SeSb4O9 (P2/c, monoclinic) by ML-r²SCAN, quasi-harmonic to first order -> mean linear thermal expansion coefficient at room temperature from r2SCAN 11.8 ×10⁻⁶ K⁻¹
Y2Pt3AuSn4 (P-4m2, tetragonal) by ML-r2SCAN -> predicted electronic band gap 0.00 eV